Machine-learning estimates, not calculations

Q: What does surrogate r2SCAN+rVV10 give for hexagonal PdTe(101̄0)/tetragonal CrO₂(110)?
A: The ideal work of separation is 0.79 J m⁻².

Task: estimate the surrogate r2SCAN+rVV10 result for Pu2C3-type Y₂C₃(100)/antifluorite Rh₂P(100).
Answer: ideal work of separation 3.62 J m⁻²

Task: estimate the surrogate r2SCAN+rVV10 result for orthorhombic K₂Se₃(110)/rhombohedral CuAlO₂(011̄2).
Answer: ideal work of separation 0.52 J m⁻²

Task: estimate the surrogate r2SCAN+rVV10 result for rhombohedral Al₂O₃(0001)/rhombohedral KHoS₂(0001).
Answer: ideal work of separation 0.79 J m⁻²

Task: estimate the surrogate r2SCAN+rVV10 result for hexagonal NbN(101̄0)/foordite SnNb₂O₆(100) (remark: this method failed a lab check: work of separation).
Answer: ideal work of separation 0.37 J m⁻²

Task: estimate the surrogate r2SCAN+rVV10 result for orthorhombic Fe₃Al₂Si₄(001)/α-MoGe₂(001).
Answer: ideal work of separation 3.96 J m⁻²

Q: What does surrogate r2SCAN+rVV10 give for the Ga(010)/MnP-type NiGe(011) interface (remark: this method has passed no lab check, and failed one on pairs that react)?
A: The ideal work of separation is 2.03 J m⁻².

Q: What does surrogate r2SCAN+rVV10 give for P21/m Pt6Si5(001) on I-42d AgAlTe2(101) (remark: this method failed a lab check: work of separation)?
A: The ideal work of separation is 1.32 J m⁻².

Q: What does surrogate r2SCAN+rVV10 give for tetragonal ScVO₄(100)/tetragonal LaOF(101)?
A: The ideal work of separation is 0.93 J m⁻².

Q: What does surrogate r2SCAN+rVV10 give for tetragonal CuAl₂(101)/tetragonal PdHg(111)?
A: The ideal work of separation is 3.02 J m⁻².

Task: estimate the surrogate r2SCAN+rVV10 result for bcc Nb(100)/tetragonal ZrAl₃(001).
Answer: ideal work of separation 3.83 J m⁻²

Q: What does surrogate r2SCAN+rVV10 give for orthorhombic Si₂N₂O(110)/orthorhombic Cs₂P₃(001)?
A: The ideal work of separation is 0.74 J m⁻².

Task: estimate the surrogate r2SCAN+rVV10 result for β-Mo₂N(001)/tetragonal BiOBr(001) (remark: this method failed a lab check: work of separation).
Answer: ideal work of separation 0.76 J m⁻²

Q: What does surrogate r2SCAN+rVV10 give for rhombohedral Bi(0001)/hexagonal WSe₂(0001) (remark: this method failed a lab check: work of separation)?
A: The ideal work of separation is 0.34 J m⁻².

Q: What does surrogate r2SCAN+rVV10 give for P6/mmm MgB2(0001) on I4/mmm SrGa4(103)?
A: The ideal work of separation is 2.57 J m⁻².

Task: estimate the surrogate r2SCAN+rVV10 result for Pbcn BiVO4(010) on 4H SiC(11-20).
Answer: ideal work of separation 2.89 J m⁻²

Task: estimate the surrogate r2SCAN+rVV10 result for Fm-3m Pd(100) on F-43m NbRuSb(100) (remark: this method failed a lab check: work of separation).
Answer: ideal work of separation 3.65 J m⁻²

Task: estimate the surrogate r2SCAN+rVV10 result for PbFCl-type LaSF(101)/rhombohedral ZrCl₂(0001).
Answer: ideal work of separation 0.2 J m⁻²

Q: What does surrogate r2SCAN+rVV10 give for orthorhombic Pd₃S(001)/monoclinic PbTi₃O₇(001) (remark: this method failed a lab check: work of separation)?
A: The ideal work of separation is 1.2 J m⁻².

Q: What does surrogate r2SCAN+rVV10 give for rock-salt InTe(111)/fcc Ni(100)?
A: The ideal work of separation is 2.04 J m⁻².

Q: What does surrogate r2SCAN+rVV10 give for β′-NbRu(111)/orthorhombic Li₂PdO₂(001) (remark: this method failed a lab check: work of separation)?
A: The ideal work of separation is 2.34 J m⁻².

Q: What does surrogate r2SCAN+rVV10 give for tetragonal TaTe₄(100)/monoclinic NbAs₂(001)?
A: The ideal work of separation is 1.25 J m⁻².

Task: estimate the surrogate r2SCAN+rVV10 result for P63/mmc Ti3AlC2(0001) on P-3m1 SrZn2P2(10-11) (remark: this method failed a lab check: work of separation).
Answer: ideal work of separation 2.21 J m⁻²

Q: What does surrogate r2SCAN+rVV10 give for rhombohedral Ni₃C(101̄4)/cubic Li₃Sb(110) (remark: this method failed a lab check: work of separation)?
A: The ideal work of separation is 2.29 J m⁻².